Estimated by a model fitted to DFT

At the ML-r2SCAN+rVV10 level, a KPrO2(10-14)/CuGaS2(110) junction shows a work of separation of 0.73 J m-2. According to ML-r2SCAN+rVV10, a ZrH2(101)/IrGe(011) junction has a work of separation of 2.71 J m-2. At the ML-r2SCAN+rVV10 level, the Rh(111)/MgAl2O4(001) interface (remark: this method failed a lab check: a work of adhesion's change between two substrates) shows a work of separation of 1.13 J m-2. At the ML-r2SCAN+rVV10 level, P-3m1 HfTe2(0001) on Fm-3m PaAs(100) shows a work of separation of 0.68 J m-2. At the ML-r2SCAN+rVV10 level, a LaH2(111)/Ag(111) junction shows a work of separation of 1.63 J m-2. At the ML-r2SCAN+rVV10 level, a Cu2ZnSnS4(001)/MgIn2S4(100) junction shows a work of separation of 0.83 J m-2. According to ML-r2SCAN+rVV10, F-43m BeS(110) on Pnnm FeSe2(010) has a work of separation of 1.59 J m-2. According to ML-r2SCAN+rVV10, Fm-3m Cu(100) on I-42m Cu2CdGeTe4(001) (remark: this method failed a lab check: work of separation) has a work of separation of 1.55 J m-2. According to ML-r2SCAN+rVV10, a ZrTe(10-10)/Co2MnSn(100) junction has a work of separation of 1.87 J m-2. At the ML-r2SCAN+rVV10 level, a MgF2(110)/PtO2(100) junction shows a work of separation of 0.67 J m-2. At the ML-r2SCAN+rVV10 level, a TiSi2(111) (Fddd)/CoF2(100) junction (remark: this method failed a lab check: work of separation) shows a work of separation of 0.52 J m-2. At the ML-r2SCAN+rVV10 level, a TaB(111)/SrO(100) junction (remark: this method failed a lab check: work of separation) shows a work of separation of 1.39 J m-2. According to ML-r2SCAN+rVV10, Fm-3m PrH2(111) on P3m1 CuScS2(11-20) (remark: this method failed a lab check: work of separation) has a work of separation of 1.21 J m-2. At the ML-r2SCAN+rVV10 level, a Cu(110)/RuAl(100) junction shows a work of separation of 4.05 J m-2. At the ML-r2SCAN+rVV10 level, a HoMg(110)/rhombohedral LaAlO3(10-14) junction (remark: this method failed a lab check: work of separation) shows a work of separation of 2.44 J m-2. According to ML-r2SCAN+rVV10, a LaS(100)/PdTe(10-11) junction has a work of separation of 1.61 J m-2. At the ML-r2SCAN+rVV10 level, a ZnWO4(110)/PdF4(110) junction shows a work of separation of 1.21 J m-2. According to ML-r2SCAN+rVV10, the La(001)/Zr-terminated Zr2SnC(0001) interface (remark: this method has passed no lab check, and failed one on pairs that react) has a work of separation of 2.32 J m-2. According to ML-r2SCAN+rVV10, an YP(100)/Cr2AlC(0001) junction has a work of separation of 2.85 J m-2. According to ML-r2SCAN+rVV10, a TaAs2(10-1)/SrSn(010) junction has a work of separation of 1.11 J m-2. At the ML-r2SCAN+rVV10 level, a NdHg(111)/rhombohedral Al2O3(0001) junction (remark: this method failed a lab check: work of separation) shows a work of separation of 1.82 J m-2. At the ML-r2SCAN+rVV10 level, a cubic GeTe(100)/hexagonal BN(0001) junction shows a work of separation of 0.34 J m-2. According to ML-r2SCAN+rVV10, Cmc21 Si2N2O(100) on R-3c ScBO3(10-11) has a work of separation of 2.75 J m-2. At the ML-r2SCAN+rVV10 level, I4/mmm Bi2O2Te(101) on I4/mmm Li2CN2(101) shows a work of separation of 0.4 J m-2. According to ML-r2SCAN+rVV10, a CrB4(001)/Al(111) junction has a work of separation of 2.94 J m-2. At the ML-r2SCAN+rVV10 level, a PbTe(110)/Cu2SiS3(010) junction shows a work of separation of 0.46 J m-2. According to ML-r2SCAN+rVV10, a LiPb(11-20)/Ni3C(01-12) junction has a work of separation of 2.44 J m-2. According to ML-r2SCAN+rVV10, the Ce(111)/BaO(110) interface (remark: this method failed a lab check: a work of adhesion's change between two substrates) has a work of separation of 1.67 J m-2. According to ML-r2SCAN+rVV10, the Ag(001)/V2O5(001) interface (remark: this method failed a lab check: a work of adhesion's change between two substrates) has a work of separation of 0.85 J m-2. At the ML-r2SCAN+rVV10 level, a BaS(100)/CoF2(100) junction shows a work of separation of 0.86 J m-2. According to ML-r2SCAN+rVV10, I-42d CaGeN2(001) on Fm-3m LiF(100) has a work of separation of 0.63 J m-2. According to ML-r2SCAN+rVV10, a ScGe2(021)/NbC(100) junction has a work of separation of 1.63 J m-2.